A fitted model's guesses for real and hypothetical materials:

Calculations on a dilute Rh solute in P (space group Cmce) with ML-r2SCAN+rVV10 yield a solution enthalpy referenced to the pure solute element of 0.17 eV.
With ML-r2SCAN+rVV10, we obtain for amorphous Si43Ca30Al27 oxide (remark: a learned potential made the glass) a modulus of elasticity of 79 GPa.
Calculations on melt-quenched amorphous Ga33Ge35Si10S22 with ML-r2SCAN+rVV10 (remark: a learned potential made the glass) yield a modulus of elasticity of 83 GPa.
With ML-DFT-r2SCAN, we obtain for crystalline VWN2/a-HfO2, with 4.5 interfacial O atoms per nm² (remark: a learned potential made the glass; this method failed a lab check) an EWF of 5.04 eV.
With ML-HSE06 with spin–orbit coupling, we obtain for In0.1875Al0.1875Ga0.625As0.3125Sb0.6875/AlAs0.0625Sb0.9375 grown on InAs(110) (remark: this method failed a lab check) a valence band offset E_v(In0.1875Al0.1875Ga0.625As0.3125Sb0.6875) − E_v(AlAs0.0625Sb0.9375) of 0.24 eV.
Calculations on LaNi2Sc3 (space group Cmcm) with ML-DFT-r2SCAN yield a plasma energy of 2.38 eV.
With ML-DFT-HSE06, we obtain for C6H12O12·2H2O (space group P-1) a predicted band gap of 6.34 eV.
Calculations on MnPtF6 (space group R-3) with ML-PBEsol+U yield an electronic contribution to the dielectric constant of 3.34.
With ML-r2SCAN+rVV10, we obtain for MgSr2O2Cl2 (space group C2/m) an effective hole mass of 4.5 mₑ.
With ML-DFT-r2SCAN, we obtain for In3GaAl8P12 (space group P1) a ΔE_f of -0.61 eV/atom.
Calculations on Pd7SnAs2 (space group I4/mmm) with ML-DFT-r2SCAN yield a plasma energy of 4.41 eV.
Calculations on In0.4375Al0.5625As/AlAs grown on InAs0.8125Sb0.1875(001) with ML-HSE06 with spin–orbit coupling (remark: this method failed a lab check) yield a conduction band offset E_c(AlAs) − E_c(In0.4375Al0.5625As) of 0.11 eV.
Calculations on Al in dilute solid solution in zirconium (Zr) (space group Im-3m) with ML-DFT-r2SCAN yield a solution enthalpy referenced to the pure solute element of -0.81 eV.
Calculations on Sc8LaN6 (space group R-3) with ML-DFT-r2SCAN yield a predicted band gap of 0.00 eV.
Calculations on stannous phosphate (Sn3(PO4)2) (space group P21/c) with ML-DFT-r2SCAN yield a static dielectric constant κ of 9.5.
With ML-DFT-r2SCAN, we obtain for crystalline HfTi on amorphous ZrO2 with 4.5 O/nm² between them (remark: a learned potential made the glass) an unrelaxed interfacial separation energy per unit area of 4.12 J/m2.
With ML-DFT-HSE06, we obtain for a Ni_P center in GeP7 (space group P21/c) (remark: further charges may be stable) a trap level E_t − E_v (0/−) of 0.50 eV.
Calculations on the (12-2) YTaON2 surface (space group P-1) with ML-r2SCAN+rVV10 yield an E_vac − E_VBM of 5.26 eV.
Calculations on K2ZrCl4F2 (space group P4/mmm) with ML-r2SCAN+rVV10 yield an effective hole mass of 1.71 mₑ.
With ML-DFT-r2SCAN, we obtain for the (010) KMg2GaS4 surface (space group Cm) an E_vac − E_VBM of 5.57 eV.
Calculations on RbLaCu2O5 (space group P4/mmm) with ML-DFT-r2SCAN yield an elastic shear modulus of 44.9 GPa.
With ML-r2SCAN+rVV10, we obtain for Fd-3m Si(111) on Cmcm V2B3(010) (remark: this method failed a lab check) an ideal work of separation of 3.95 J/m2.
Calculations on CeCr(PO4)2 (space group P-3) with ML-DFT-r2SCAN yield a B_0 of 78 GPa.
With ML-DFT-HSE06, we obtain for platinum diselenide (PtSe2) (space group P63mc) an electronic contribution to the dielectric constant of 14.7.
Calculations on Al(111)/Bi2O2Se(112) with ML-r2SCAN+rVV10 with HSE06 band edges (remark: this method failed a lab check) yield a barrier height Φ_Bn of -0.60 eV.
Calculations on Ta(110) on Ta2O5(110) (B-type pentoxide structure) with ML-r2SCAN+rVV10 with HSE06 band edges yield a barrier height Φ_Bn of 0.69 eV.
With ML-DFT-r2SCAN, we obtain for MnZn4(Se2O4)(Se2O5)2(SeO3)2 (space group P1) an electron effective mass m* of 8.8 mₑ.
Calculations on Ba3Fe2Ge4O14 (space group C2) with ML-r2SCAN+U yield a predicted band gap of 2.78 eV.
Calculations on Si0.75Ge0.25/Si0.5625Ge0.4375 grown on Si(001) with ML-HSE06 with spin–orbit coupling (remark: this method failed a lab check) yield a valence band offset E_v(Si0.75Ge0.25) − E_v(Si0.5625Ge0.4375) of -0.19 eV.
Calculations on In2MoO5 (space group Pmm2) (temp. 300 K) with ML-r2SCAN+U yield a lattice thermal conductivity without isotope scattering of 7.1 W/m·K.
With ML-r2SCAN+rVV10, we obtain for Cu(111) in contact with spinel-type ZnAl2O4(001) (remark: this method failed a lab check) an ideal work of separation of 0.87 J/m2.
Calculations on Ca3Mg2PdAu2 (space group Cm) with ML-DFT-r2SCAN yield a plasma energy of 4.19 eV.